# Values estimated by a neural network (not first-principles results)

When NaBiHf2O6 (R3) is calculated with ML-DFT (r2SCAN), the modulus of rigidity (G) is 64 GPa.
We ran ML-DFT (r2SCAN) on Hf7PuO16 (C2/m) and found that its lattice contribution to the thermal conductivity at room temperature (directional average, single isotope per element, r2SCAN + BTE) is 7.5 W/m·K.
When In5P3S3 (Imma) is calculated with ML-r²SCAN+rVV10 (remark: without LO-TO splitting), the maximum zone-center phonon frequency (no LO-TO splitting) is 373 cm-1.
We ran ML-r²SCAN with HSE06 band edges on a vacancy on the silicon sublattice (VSi) in ZnAg2SiSe4 (Pc) (remark: further charges may be stable) and found that its (+1/0) thermodynamic transition level above the valence band edge is 0.65 eV.
We ran ML-DFT (r2SCAN) on the Ca_Si–Si_Ca double antisite in CaSiIn2O6 (R-3) (charge: 0) and found that its energy required to interchange two atoms on nearby lattice sites is 3.66 eV.
When Sn4Ag3ZnHf4 (I-4m2) is calculated with ML-DFT (r2SCAN), the incompressibility is 110 GPa.
When the W_Na–Na_W double antisite in W2Tl3NaO8 (P-3m1) (charge: 0) is calculated with ML-DFT (r2SCAN), the energy required to interchange two atoms on nearby lattice sites is 5.05 eV.
When the junction between SrSnO3 and Ca0.5Ba0.5HfO3 on SrGeO3(001) is calculated with an ML model of a dielectric-dependent hybrid with spin–orbit coupling (remark: this method failed a lab check), the band offset CBM(second layer) − CBM(first layer) is 1.33 eV.
We ran ML-r²SCAN, quasi-harmonic to first order on chromium(III) fluoride (R-3c) and found that its mean linear thermal expansion coefficient at room temperature from r2SCAN is 18.3 ppm/°C.
We ran ML-DFT (r2SCAN) on AgGaMgCl2F12 (P2_1/m) (remark: without LO-TO splitting) and found that its maximum zone-center phonon frequency (no LO-TO splitting) is 717 cm-1.
We ran ML-r²SCAN+U on CrNiLu2O6 (P2_1/c) (calculated at 300 K) and found that its lattice contribution to thermal conductivity in the isotopically pure limit is 5.3 W/m·K.
When the junction between GaSb0.125As0.875 and GaSb0.1875As0.8125 on GaAs(001) is calculated with ML-HSE06 with spin–orbit coupling (remark: this method failed a lab check), the band offset VBM(first layer) − VBM(second layer) is -0.08 eV.
We ran ML-DFT (r2SCAN) on AlScCa3SiS8 (P2_1/c) and found that its conduction-band effective mass is 2.55 m_e.
When InNbTi3Ge7 (C2) is calculated with ML-DFT (r2SCAN), the modulus of rigidity (G) is 85 GPa.
We ran ML-hybrid DFT (HSE06) on WSnBa2O6 (C2/m) and found that its conduction-band effective mass is 1.56 m_e.
When TiSmLiO4 (P4/nmm) is calculated with ML-DFT (r2SCAN), the total (electronic + ionic) dielectric constant is 21.6.
We ran ML-r²SCAN+rVV10 on Pmc21 AlInN2(010) [wurtzite (10-10)] on Pm-3m CsPbBr3(100) (remark: this method failed a lab check) and found that its work of separation is 0.99 J/m2.
We ran ML-hybrid DFT (HSE06) on the (11-20) surface of Tl3GdNaAsO6 (P6_3) (from the bulk band edges) and found that its ionization potential is 5.44 eV.
We ran ML-DFT (r2SCAN) on AlKGe3O8 (P-1) and found that its ε∞ is 2.66.
We ran ML-DFT (r2SCAN) on a-Si0.38Y0.37B0.25O0.39N0.867 (remark: a learned potential made the glass) and found that its static relative permittivity εr is 13.0.
We ran ML-hybrid DFT (HSE06) on amorphous La57As43 oxide (remark: a learned potential made the glass) and found that its predicted Eg including tail states is 5.02 eV.
We ran ML-DFT (r2SCAN) on the (01-11) surface of Sb3TeI4Cl3 (P3m1) (from the bulk band edges) and found that its ionization potential is 6.08 eV.
We ran ML-r²SCAN+rVV10 on CuCoZrS3 (Cmcm) and found that its modulus of rigidity (G) is 37.0 GPa.
When fluorine on the oxygen site (FO) in GaInNa2O4 (P-3m1) (under the most favorable growth conditions for the defect) is calculated with ML-r²SCAN with HSE06 band edges (remark: further charges may be stable), the E_form (EF at midgap) is -0.38 eV.
When CuPaKTeSe2 (P-1) is calculated with ML-r²SCAN+rVV10, the hole effective mass is 16.8 m_e.
We ran ML-r²SCAN+rVV10 on Ba4Al2Te4PtS2 (P4/nbm) and found that its conduction-band effective mass is 0.51 m_e.
We ran ML-DFT (r2SCAN) on the (111) surface of GdNi6Sn (Fm-3m) and found that its electron work function is 4.04 eV.
We ran ML-r²SCAN+rVV10 on Pb2Au2TeSe2 (R-3m) and found that its incompressibility is 55 GPa.
We ran ML-r²SCAN+rVV10 on Cmcm Sr3Sn2O7(100)/F-43m ScPtSb(100) (remark: this method failed a lab check) and found that its work of separation is 0.89 J/m2.
When the junction between Ba0.5Ca0.5Zr0.75Sn0.25O3 and CaGe0.5Zr0.5O3 on BaTiO3(001) is calculated with an ML model of a dielectric-dependent hybrid with spin–orbit coupling (remark: this method failed a lab check), the band offset VBM(first layer) − VBM(second layer) is -0.16 eV.
We ran ML-DFT (r2SCAN) on the (010) surface of Mg3Se2S (Cc) and found that its ionization potential is 6.52 eV.
We ran ML-RPBE on the (01-12) surface of Mo6ZrS8 (R-3) and found that its energy of adsorption of OH (GGA-RPBE) is -0.45 eV.